Crystal  Symmetry  Method  Interband ε2 at 3 eV
Ni5GaAl  Imma  ML-DFT-r2SCAN  8.9